Learned estimates of DFT results for known or invented materials (not calculations):

Crystal & Symmetry & System & Theory & Remark & Result \\
\hline
amorphous Sc$_{0.9}$Si$_{0.1}$O$_{1.55}$/GaSb gate stack & - & - & ML-r2SCAN with hybrid band edges & a learned potential made the glass; this method failed a lab check & electron injection barrier 2.40 eV \\
monoclinic Na$_{8}$OBr$_{3}$Cl$_{3}$ & Cc, monoclinic & - & ML-r2SCAN+rVV10 & - & ΔE$_{f}$ -1.82 eV atom⁻¹ \\
Pm-3m NiAl(111) on Fm-3m CdF2(111) & - & - & ML-r2SCAN+rVV10 with HSE06 band edges & this method failed a lab check & Φ$_{Bn}$ 0.15 eV \\
Ru & P63/mmc & dilute Sr solute & ML-r²SCAN & - & solution energy referenced to the solute's elemental chemical potential 4.83 eV \\
monoclinic YHf$_{2}$AgAu$_{2}$O$_{7}$ & P2/m, monoclinic & - & ML-r²SCAN & - & ΔE$_{f}$ -2.50 eV atom⁻¹ \\
orthorhombic Na$_{4}$AgF$_{5}$ & Immm, orthorhombic & (110) facet, from the bulk band edges & ML-HSE06 & - & IP 5.67 eV \\
crystalline Mg$_{3}$YN$_{4}$/amorphous HfO$_{2}$ interface, with 2 interfacial O atoms per nm² & - & - & ML-r²SCAN & a learned potential made the glass; this method failed a lab check & EWF 3.70 eV \\
monoclinic lanthanum pyrosilicate & C2/m, monoclinic & Hf$_{\mathrm{La}}$, at the chemical potential limit most favorable to the defect & ML-r2SCAN with HSE06 band edges & further charges may be stable & formation energy ΔE$_{f}$ with the Fermi level at the center of the bandgap -0.24 eV \\
HfAl$_{3}$/GaAs (110) interface & - & - & ML-r2SCAN with HSE06 band edges & this method failed a lab check & Φ$_{Bn}$ 0.52 eV \\
monoclinic BiIn$_{2}$GaS$_{6}$ & P2$_{1}$/m, monoclinic & Zn$_{\mathrm{In}}$ & ML-r2SCAN+rVV10 with HSE06 band edges & further charges may be stable & acceptor ionization energy (0/−) 0.47 eV \\
tetragonal strontium monosulfide & P4/nmm, tetragonal & sulfur vacancy hopping, ion charge: -2, path: the easiest & ML-r2SCAN+rVV10 on a learned potential's paths & - & migration barrier 1.42 eV \\
monoclinic Au$_{2}$HgSiSe$_{3}$S & Cm, monoclinic & - & ML-r²SCAN & - & high-frequency dielectric constant ε$_{∞}$ 8.8 \\
C$_{49}$-TiSi$_{2}$/β-Ga$_{2}$O$_{3}$ (100) interface & - & - & ML-r²SCAN & - & interface energy E$_{int}$ -1.55 J/m^2 \\
monoclinic Li$_{6}$NBr$_{3}$ & P2$_{1}$/c, monoclinic & (11$\bar{1}$) facet & ML-r²SCAN & - & surface energy σ 0.34 J/m^2 \\
double perovskite Ca$_{2}$MgTeO$_{6}$ & - & - & ML-r2SCAN+rVV10 & - & average electron effective mass 0.56 m₀ \\
tetragonal CdBi$_{2}$SiN$_{4}$ & I$\bar{4}$2m, tetragonal & 300 K & ML-r²SCAN & - & phonon thermal conductivity of the isotopically pure crystal 5.5 W m⁻¹ K⁻¹ \\
monoclinic Sr$_{8}$P$_{2}$N$_{3}$ & C2/m, monoclinic & - & ML-r²SCAN & - & estimated energy band gap 0.00 eV \\
orthorhombic Co$_{3}$Te$_{2}$ & Cmcm, orthorhombic & (110) facet & ML-RPBE & - & RPBE adsorption energy of O 1.08 eV \\
monolayer α-In2Se3 (octahedral In down) on TaSe2 & - & - & ML-r2SCAN+rVV10 with HSE06 band edges & this method failed a lab check & Φ$_{Bn}$ 0.25 eV \\
tetragonal thorium oxide selenide & P4/nmm, tetragonal & N$_{\mathrm{Se}}$ & ML-r2SCAN with HSE06 band edges & further charges may be stable & acceptor ionization energy (0/−) 0.46 eV \\
CaTaN2 & P21/m & - & ML-r2SCAN+rVV10 & - & bulk elastic modulus 198 GPa \\
tetragonal RaZrN$_{2}$ & I$\bar{4}$2d, tetragonal & - & ML-r²SCAN & - & average electron effective mass 0.52 m₀ \\
rhombohedral MgZn$_{3}$S$_{4}$ & R$\bar{3}$, rhombohedral & 300 K & ML-r²SCAN & - & phonon thermal conductivity of the isotopically pure crystal 13.3 W m⁻¹ K⁻¹ \\
RhAlB & Cmcm & (310) surface & an ML model of the study of adsorption in HSE06+D4 (starting from r2SCAN+rVV10's structures) & - & ΔE$_{ads}$ of S (HSE06-D4) -1.76 eV \\
orthorhombic AlZnGe & Pnma, orthorhombic & (210) facet & ML-RPBE & - & RPBE adsorption energy of C 3.09 eV \\
SrNiGeSi2 & I4mm & - & ML-r²SCAN & - & ω$_{p}$ 4.65 eV \\
MoN/GaAs (001) interface & - & - & ML-r2SCAN with HSE06 band edges & this method failed a lab check & Φ$_{Bn}$ 0.73 eV \\
PuRh2 & Fd-3m & - & ML-r²SCAN & - & ω$_{p}$ 3.11 eV \\
a-SiO$_{2}$–Y$_{2}$O$_{3}$–Sc$_{2}$O$_{3}$ (71.8 mol% SiO$_{2}$, 15.4 mol% Y$_{2}$O$_{3}$, 12.8 mol% Sc$_{2}$O$_{3}$) & - & - & ML-r²SCAN & a learned potential made the glass & formation energy per atom -3.28 eV atom⁻¹ \\
a-HfO$_{2}$–TiO$_{2}$–Ta$_{2}$O$_{5}$ (72.3 mol% HfO$_{2}$, 23 mol% TiO$_{2}$, 4.7 mol% Ta$_{2}$O$_{5}$) & - & - & ML-r2SCAN with HSE06's shift & a learned potential made the glass; this method failed a lab check & estimated Tauc gap 4.34 eV \\
tetragonal LaMn$_{2}$C$_{2}$ & I4/mmm, tetragonal & V$_{\mathrm{La}}^{0}$, La-rich limit & ML-r²SCAN & - & defect formation energy 3.51 eV \\
amorphous In66Zn19As9W6 oxide & - & - & ML-r2SCAN+rVV10 & a learned potential made the glass & formation energy per atom -1.79 eV atom⁻¹ \\